Values estimated by a neural network (not simulated directly):

According to ML-r²SCAN+rVV10, cubic Ni3Ge (100) on orthorhombic CuTe (001) (remark: this method failed a lab check) has an interfacial work of separation of 1.90 J m⁻².

At the ML-r²SCAN level, a-Si0.71Al0.26Y0.03O0.93N0.62 (remark: a learned potential made the glass) shows a formation energy per atom of -2.16 eV per atom.

At the ML-r²SCAN level, W55Co18Al5Si22 amorphous alloy (at.%) (remark: a learned potential made the glass) shows a formation energy per atom of 0.10 eV per atom.

According to ML-r²SCAN, the niobium–potassium anti-site defect pair in KNbO3 (potassium metaniobate) (P21/c, no. 14) (charge: 0) has a site-exchange energy for two neighboring atoms of 4.09 eV.

According to ML-r²SCAN, CoZn2Sn (Amm2, no. 38) has a modulus of rigidity (G) of 41.6 GPa.

At the ML-r²SCAN+rVV10 level, amorphous La74C13Ti13 oxide (remark: a learned potential made the glass) shows a formation energy per atom of -3.56 eV per atom.

According to ML-G0W0 with spin-orbit coupling, ScTaF8 (Pmma, no. 51) has an estimated band gap of 9.56 eV.

According to ML-r²SCAN+rVV10, amorphous Zr42Ge23Sn22Ga13 oxide (remark: a learned potential made the glass) has a mass density of 5.42 g cm⁻³.

At the ML-r²SCAN+rVV10 with HSE06 band edges level, hexagonal Hf (10-11) on rhombohedral Te4O9 (0001) (remark: this method failed a lab check) shows a Schottky barrier height for electrons of 0.30 eV.

At the ML-r²SCAN+rVV10 with HSE06 band edges level, Fm-3m Ni(111) on P-3m1 SnS2(0001) (remark: this method failed a lab check) shows a Schottky barrier height for electrons of 0.59 eV.

At the ML-r²SCAN+rVV10 level, the (001) surface of ScNdTe3 (P21/m, no. 11) (remark: 4f levels left out) shows an E_vac − E_VBM of 5.40 eV.

According to ML-r²SCAN+rVV10, D0a Cu3Al (001) on cubic BAs (100) (remark: this method failed a lab check) has an interfacial work of separation of 2.08 J m⁻².

At the ML-r²SCAN+rVV10 level, the (001) surface of LuScTe2Se2 (C2/c, no. 15) shows an E_vac − E_VBM of 5.60 eV.

According to ML-r²SCAN, the (110) surface of Zn2Pt5Ge (Cmmm, no. 65) has a work function of 4.84 eV.

According to ML-r²SCAN+rVV10, CaInPTe (P63mc, no. 186) has a bulk modulus of 46.8 GPa.

At the ML-r²SCAN level, NaYPt4 (R3m, no. 160) shows an estimated band gap of 0.00 eV.

According to ML-HSE06, Sr2SiZnS5 (Cmc21) has an electronic dielectric constant of 4.91.

According to ML-HSE06, Ba2TiNb2WO12 (P1, no. 1) has an estimated band gap of 4.28 eV.

According to ML-r²SCAN, KSn (I41/acd, no. 142) (remark: without LO-TO splitting) has a maximum zone-center phonon frequency (no LO-TO splitting) of 180 1/cm.

At the ML-r²SCAN level, a neutral magnesium vacancy defect (VMg) in MgW (Amm2, no. 38) (Mg-rich) shows an E_f of 1.17 eV.

At the ML-HSE06 level, RbRuO3N (Pnma) shows an electronic dielectric constant of 2.93.

According to ML-HSE06, U2N2Te (I4/mmm, no. 139) has an estimated band gap of 0.42 eV.

According to ML-r²SCAN, a dilute S solute in Au (Fm-3m) has a ΔH_sol (elemental solute reference) of 1.44 eV.

According to ML-HSE06, CsIn(NH2)F3 (P212121, no. 19) has an estimated band gap of 5.00 eV.

At the ML-r²SCAN level, Si3SnP8O28 (P-1) (at 300 K) shows an isotopically pure lattice thermal conductivity of 2.92 W m-1 K-1.

At the ML-r²SCAN level, La2O3 (lanthanum sesquioxide) (R-3c, no. 167) shows an electronic dielectric constant of 4.17.

According to ML-r²SCAN+U, PbFeInO4 (Imma, no. 74) has an estimated band gap of 1.66 eV.

At the ML-r²SCAN with HSE06's shift level, amorphous Al45Hf32Si23 oxide (remark: a learned potential made the glass; this method failed a lab check) shows an estimated Eg (Tauc) of 5.98 eV.

At the ML-r²SCAN level, Ni12GeSi3 (P4/mmm) shows an estimated band gap of 0.00 eV.

At the ML-r²SCAN level, Mg11Ni4Ga9 (Cmmm) shows a plasma frequency ωp of 5.07 eV.

At the ML-r²SCAN level, LaPt on an amorphous Al2O3 substrate, with 2 O/nm² at the interface (remark: a learned potential made the glass) shows a work per unit area to separate the interface without relaxation of 2.67 J m⁻².

According to ML-r²SCAN+rVV10, Hf (0001) bonded to N-terminated Ta2N (−12−11) (remark: this method failed a lab check) has an interfacial work of separation of 4.38 J m⁻².